Estimated by a model fitted to DFT

{"formula": "P4/mmm TiAlN2(001) [rock salt (100)] on P-3m1 Ge2As2Te5(0001)", "xc": "surrogate r2SCAN+rVV10", "remark": "this method failed a lab check: work of separation", "work of separation [J/m^2]": 1.13}
{"formula": "cubic strontium telluride (100) on orthorhombic ScAlN2(110) [wurtzite (10-10)]", "xc": "surrogate r2SCAN+rVV10", "work of separation [J/m^2]": 1.4}
{"formula": "orthorhombic phosphorus(010) on C54 RuAl2(001)", "xc": "surrogate r2SCAN+rVV10", "work of separation [J/m^2]": 1.47}
{"formula": "P42/mnm MoO2(101) on Cmcm ZrSi(001)", "xc": "surrogate r2SCAN+rVV10", "work of separation [J/m^2]": 3.01}